Predictions of a model fitted to DFT:

monolayer GaSe on As(01-12) by ML-r2SCAN+rVV10 with HSE06 band edges (remark: this method failed a lab check) -> n-type barrier height 1.06 eV
Au (111)/SrO (110) by ML-r2SCAN+rVV10 (remark: this method failed a lab check) -> work of separation (WoS) 1.19 J m-2